Ru(10-10) contact to monolayer GaSe by ML-r2SCAN+rVV10 → unrelaxed separation energy per unit area 1.25 J m⁻²
tetragonal Mo2B(101) deposited on cubic LiI(111), fit 2 by ML-r2SCAN+rVV10 with HSE06 band edges (remark: this method failed a lab check) → Schottky barrier to the conduction band 2.06 eV
TlPt/SiO2 interface by ML-r2SCAN (remark: a learned potential made the glass; this method failed a lab check) → effective work function of the metal on the dielectric 3.80 eV
B10Hf6Ni5Ti4 (space group P42/nnm) by ML-r2SCAN → formation enthalpy -0.79 eV atom⁻¹
Ca2Ge13InNi6Sc9 (space group P1) by ML-r2SCAN → estimated E_gap 0.00 eV
NaS4Ti (space group C2/c) by ML-r2SCAN and r2SCAN+rVV10 → ion-clamped dielectric constant 6.93
TiCrGa (space group P63/mmc) by ML-r2SCAN → electrical resistivity at 300 K 41.0 micro-ohm cm
KN9Pt2W6 (space group P-6) by ML-r2SCAN → estimated E_gap 0.00 eV
InGaAs (6.25% In)/InAlAs (43.75% In) heterostructure, strained to AlAs0.6875Sb0.3125 (001) by ML-HSE06 with spin–orbit coupling (remark: this method failed a lab check) → conduction band discontinuity ΔE_c (positive if higher in In0.4375Al0.5625As) 0.41 eV
amorphous SiN:H (55 at.% Si, 15 at.% N and 30 at.% H, density 2.079 g/cm³) by ML-r2SCAN+rVV10 (remark: a learned potential made the glass) → energy of formation -0.12 eV atom⁻¹
Pd2Pt3Zn (space group Fddd) by ML-r2SCAN → estimated E_gap 0.00 eV
interface between P0.9Y0.1O2.4 and GaN by ML-r2SCAN with hybrid band edges (remark: a learned potential made the glass; this method failed a lab check) → conduction band discontinuity ΔE_c (positive if higher in P0.9Y0.1O2.4) 4.85 eV
amorphous Si44Mg29Zn17Ca10 oxide by ML-r2SCAN with HSE06's shift (remark: a learned potential made the glass; this method failed a lab check) → estimated optical band gap E_g from the Tauc plot 4.94 eV
Mg2Mn3NiO10Ta (space group P-1) by ML-r2SCAN+U → effective mass of a hole (m*_h) 3.7 m_0
Cl14Hg3Os2Sc2 (space group Amm2) by ML-HSE06 → estimated E_gap 1.13 eV
ZnPdF6 (space group R-3), interstitial H by ML-r2SCAN with HSE06 band edges (remark: further charges may be stable) → ε(+1/0) − E_v 2.34 eV